Estimates from a network trained on simulations for real and hypothetical materials.

Q: What does ML-DFT-r2SCAN give for LaBiO2Se (P21/m)?
A: The polaron mass for electrons is 1.46 m₀.

Q: What does ML-DFT-r2SCAN give for CuGe2O5 (Pmmn)?
A: The polaron mass for electrons is 4.8 m₀.

Q: What does ML-DFT-r2SCAN give for GaO6Y3 (R-3)?
A: The polaron mass for electrons is 0.66 m₀.

Q: What does ML-DFT-r2SCAN give for ordered Mo0.6W0.4F6 (Pnma)?
A: The polaron mass for electrons is 14.0 m₀.